## NH$_4$PbBr$_3$ [Pnma], (1 2 1) surface plane, from the bulk band edges
ML-HSE results
ionization potential: 6.7 eV